Surrogate-model predictions

estimated r2SCAN+rVV10 gives K<sub>3</sub>As(0001) with a Ba<sub>2</sub>ZrO<sub>4</sub>(001) overlayer a separation work of 0.4 J/m².
estimated r2SCAN+rVV10 gives KMgF<sub>3</sub>(100) with a BiCuS<sub>2</sub>(001) overlayer a separation work of 0.3 J/m².
estimated r2SCAN+rVV10 gives Zr<sub>2</sub>Ni(211) with a Co<sub>2</sub>MnAl(111) overlayer a separation work of 4.4 J/m².
estimated r2SCAN+rVV10 gives LaInO<sub>3</sub>(100) with a Pd<sub>4</sub>Se(100) overlayer (remark: this method failed a lab check: work of separation) a separation work of 1.6 J/m².
estimated r2SCAN+rVV10 predicts that F-43m GaP(110) on P21/c ZnAs2(100) has a separation work of 0.5 J/m².
estimated r2SCAN+rVV10 gives CaO<sub>2</sub>(001) with a TmTl(100) overlayer (remark: this method failed a lab check: work of separation) a separation work of 6.7 J/m².
estimated r2SCAN+rVV10 gives P42/nmc Nb4O5(100) on Pm-3m VRh3(111) a separation work of 3.8 J/m².
estimated r2SCAN+rVV10 predicts that NbIr(110) with a SrPd<sub>2</sub>(110) overlayer has a separation work of 3.3 J/m².
estimated r2SCAN+rVV10 predicts that CrSBr (001) covered by Rb2PtCl6 (110) has a separation work of 0.2 J/m².
estimated r2SCAN+rVV10 gives CuCrO<sub>2</sub>(1-102) with an Al<sub>4</sub>CO<sub>4</sub>(010) overlayer a separation work of 1.2 J/m².
estimated r2SCAN+rVV10 gives Pt<sub>2</sub>Si<sub>3</sub>(0001) with a Ti<sub>3</sub>O(0001) overlayer a separation work of 4.3 J/m².
estimated r2SCAN+rVV10 predicts that TiSi<sub>2</sub>(010) (Cmcm) with a cubic TaN(100) overlayer has a separation work of 2.9 J/m².
estimated r2SCAN+rVV10 gives Pm-3n Mo3Si(110) on Aea2 Si2CN4(100) (remark: this method failed a lab check: work of separation) a separation work of 2.4 J/m².
estimated r2SCAN+rVV10 gives orthorhombic BaTiO<sub>3</sub>(100) with a TmAu(100) overlayer (remark: this method failed a lab check: work of separation) a separation work of 2.8 J/m².
estimated r2SCAN+rVV10 gives Cr(110) on ThO2(111) (fluorite structure) (remark: this method failed a lab check: a work of adhesion's change between two substrates) an ideal work of separation (W<sub>sep</sub>) of 1.7 J/m².
estimated r2SCAN+rVV10 gives Fm-3m InTe(100) on Fm-3m LaS(100) a separation work of 1.2 J/m².
estimated r2SCAN+rVV10 predicts that Pnma Sr2Ge(001) on P-3m1 La2O2S(01-11) has a separation work of 0.6 J/m².
estimated r2SCAN+rVV10 predicts that P21/c MoO2(100) on P-3m1 PdTe2(0001) has a separation work of 0.6 J/m².
estimated r2SCAN+rVV10 predicts that B<sub>6</sub>O(01-12) with a cubic La(100) overlayer (remark: this method failed a lab check: work of separation) has a separation work of 3.7 J/m².
estimated r2SCAN+rVV10 predicts that c-BN(100) with a ZrNi<sub>3</sub>(10-10) overlayer (remark: this method failed a lab check: work of separation) has a separation work of 3.3 J/m².
estimated r2SCAN+rVV10 predicts that CuAl<sub>2</sub>(110) with a Tm(0001) overlayer has a separation work of 3 J/m².
estimated r2SCAN+rVV10 gives LiTl(110) with a SrTl(100) overlayer a separation work of 1.2 J/m².
estimated r2SCAN+rVV10 gives CuPd(110) on NaTaO3(001) (orthorhombic perovskite structure) (remark: this method failed a lab check: a work of adhesion's change between two substrates) an ideal work of separation (W<sub>sep</sub>) of 1.1 J/m².
estimated r2SCAN+rVV10 gives I41/amd MoB(001) on Pm-3m SrMg(100) a separation work of 2.3 J/m².
estimated r2SCAN+rVV10 gives NaBr(110) with a WN(10-12) overlayer (remark: this method failed a lab check: work of separation) a separation work of 1.1 J/m².
estimated r2SCAN+rVV10 predicts that CuAl(11-2) with a TbZn(110) overlayer has a separation work of 2.5 J/m².
estimated r2SCAN+rVV10 predicts that Sc<sub>2</sub>Se<sub>3</sub>(001) with a CuAu<sub>3</sub>(110) overlayer (remark: this method failed a lab check: work of separation) has a separation work of 1.2 J/m².
estimated r2SCAN+rVV10 gives ZnSe(110) with a La<sub>2</sub>TiO<sub>5</sub>(100) overlayer a separation work of 1.4 J/m².
estimated r2SCAN+rVV10 gives the interface between Pt<sub>3</sub>Sn(111) and ZrSi(210) (remark: this method has passed no lab check, and failed one on pairs that react) an ideal work of separation (W<sub>sep</sub>) of 3.4 J/m².
estimated r2SCAN+rVV10 gives SiS<sub>2</sub>(010) with a BaSrTi<sub>2</sub>O<sub>6</sub>(100) [perovskite (110)] overlayer a separation work of 0.3 J/m².
estimated r2SCAN+rVV10 predicts that LiO(10-10) with a LaOS(110) overlayer has a separation work of 1 J/m².
estimated r2SCAN+rVV10 gives CaMg<sub>2</sub>As<sub>2</sub>(0001) with a NbP(103) overlayer (remark: this method failed a lab check: work of separation) a separation work of 1.2 J/m².